Task: estimate the ML-r2SCAN result for the (111) surface of ZnCu3O4 [Fm-3m].
Answer: IP 5.11 eV

Q: What does ML-r2SCAN give for the (010) surface plane of Fe$_2$CsTe$_3$ [Cmcm, No. 63]?
A: The IP is 4.23 eV.